Approximate values from a learned model for possibly hypothetical materials.

When GaAu2Ca5 in I4/mcm is calculated with ML-r²SCAN, the formation energy with SOC is -0.64 eV/atom. We ran ML-r²SCAN on InHf2ScN in P4/mmm and found that its formation energy with SOC is -0.94 eV/atom. When TlAgRb2Br6 in I4/mmm is calculated with ML-r2SCAN+rVV10, the formation energy with SOC is -1.14 eV/atom. We ran ML-r2SCAN+U on Ni2Ra2TeO6 in C2/m and found that its formation energy with SOC is -1.74 eV/atom.